Estimates for ideal, clean interfaces

AuSn(10-11) (P63/mmc) grown on Pd2Si(10-10) (P-62m)
functional: ML-r²SCAN+rVV10
work per unit area to separate the interface into two free surfaces: 2.28 J/m²

I4/m Nb21S8(100) on C2/m HgCdO2(11-1)
functional: ML-r²SCAN+rVV10
remark: this method failed a lab check: work of separation
work per unit area to separate the interface into two free surfaces: 3.16 J/m²

Fm-3m Co(100) on Pm-3m YbIn(110)
functional: ML-r²SCAN+rVV10
work per unit area to separate the interface into two free surfaces: 2.58 J/m²

P3121 GaPO4(10-10) on P42/mnm Bi2MgO6(101)
functional: ML-r²SCAN+rVV10
work per unit area to separate the interface into two free surfaces: 1.09 J/m²

Fm-3m Pb(111) on Fm-3m LaMg3(111)
functional: ML-r²SCAN+rVV10
work per unit area to separate the interface into two free surfaces: 1.8 J/m²

Sc2C(10-10) (P-3m1) grown on Ta(100) (Im-3m)
functional: ML-r²SCAN+rVV10
work per unit area to separate the interface into two free surfaces: 3.48 J/m²

Sn(100)/Nb2C(01−12)
functional: ML-r²SCAN+rVV10
remark: this method has passed no lab check, and failed one on pairs that react
reversible work per unit area to separate the interface into two free surfaces: 2.46 J/m²

CoSi(110) (P213) grown on Pd16S7(110) (I-43m)
functional: ML-r²SCAN+rVV10
work per unit area to separate the interface into two free surfaces: 3.37 J/m²

P63/mmc Re(10-10) on P6/mmm SrPd5(10-10)
functional: ML-r²SCAN+rVV10
work per unit area to separate the interface into two free surfaces: 4.42 J/m²

I4/mmm Bi2O2Te(101) on Amm2 La4O4Se3(100)
functional: ML-r²SCAN+rVV10
work per unit area to separate the interface into two free surfaces: 0.73 J/m²

W(100) (Im-3m) grown on Co2MnSi(110) (Fm-3m)
functional: ML-r²SCAN+rVV10
work per unit area to separate the interface into two free surfaces: 5.03 J/m²

Nb2Se3(10-1) (P21/m) grown on Co2MnGa(110) (Fm-3m)
functional: ML-r²SCAN+rVV10
work per unit area to separate the interface into two free surfaces: 1.41 J/m²

TiRu(111) (Pm-3m) grown on GaSb(110) (F-43m)
functional: ML-r²SCAN+rVV10
remark: this method failed a lab check: work of separation
work per unit area to separate the interface into two free surfaces: 3.03 J/m²

HfSi2(010) (Cmcm) grown on MoP2(010) (Cmc21)
functional: ML-r²SCAN+rVV10
work per unit area to separate the interface into two free surfaces: 2.72 J/m²

P63/mcm Ta5N6(0001) on Pm-3m MgAu(111)
functional: ML-r²SCAN+rVV10
work per unit area to separate the interface into two free surfaces: 2.08 J/m²

ZrS2(0001) (P-3m1) grown on KF(100) (Fm-3m)
functional: ML-r²SCAN+rVV10
work per unit area to separate the interface into two free surfaces: 0.19 J/m²

Pt(110) (Fm-3m) grown on YSi(001) (Cmcm)
functional: ML-r²SCAN+rVV10
work per unit area to separate the interface into two free surfaces: 5.13 J/m²

P6/mmm TaB2(0001) on C2/m Pt3Si(11-1)
functional: ML-r²SCAN+rVV10
work per unit area to separate the interface into two free surfaces: 5.08 J/m²

CdZnTe2(100) (P-4m2) [zincblende (110)] grown on C(110) (Fd-3m)
functional: ML-r²SCAN+rVV10
work per unit area to separate the interface into two free surfaces: 1.58 J/m²

P4/mbm YB4(100) on P-6m2 TaN(10-11)
functional: ML-r²SCAN+rVV10
work per unit area to separate the interface into two free surfaces: 3.68 J/m²

PdTe(0001) (P63/mmc) grown on NbB(111) (Cmcm)
functional: ML-r²SCAN+rVV10
work per unit area to separate the interface into two free surfaces: 3.37 J/m²

TaNi3(010) (Pmmn) grown on RbSmSe2(10-14) (R-3m)
functional: ML-r²SCAN+rVV10
remark: this method failed a lab check: work of separation
work per unit area to separate the interface into two free surfaces: 2.02 J/m²

Ca(111) (Fm-3m) grown on Ta5B6(010) (Cmmm)
functional: ML-r²SCAN+rVV10
work per unit area to separate the interface into two free surfaces: 3.04 J/m²

HfSe3(10-1) (P21/m) grown on Cs2ZrCl6(110) (Fm-3m)
functional: ML-r²SCAN+rVV10
work per unit area to separate the interface into two free surfaces: 0.25 J/m²